Machine-learning estimates, not calculations

formula & method & remark & interfacial work of separation [J m-2] \\
\hline
cubic YP(100)/hexagonal Mg(0001) stack & ML-estimated r2SCAN+rVV10 & - & 0.92 \\
orthorhombic BaI2(001)/orthorhombic GeF2(101) stack & ML-estimated r2SCAN+rVV10 & - & 0.43 \\
tetragonal WSi2(001)/cubic Mo3Ge(110) stack & ML-estimated r2SCAN+rVV10 & - & 4.99 \\
Fd-3m Pd13Te3(111) on P63mc CdSe(0001)B & ML-estimated r2SCAN+rVV10 & this method failed a lab check: work of separation & 1.85 \\